These calculated values have been blurred a little, so none is exact

Within approximate HSE06, the N_O-N_O pair in anatase TiO2 [I41/amd] (remark: a level of N_O–N_O may be missing) is found to have an energy of the +2/-2 transition below the conduction band bottom of 0.85 eV.
Within approximate r2SCAN, interstitial Li diffusion in Y3Al5O12 [Ia-3d] (garnet, charge +1) is found to have a kinetic barrier to long-range diffusion (in all three dimensions) of 0.48 eV.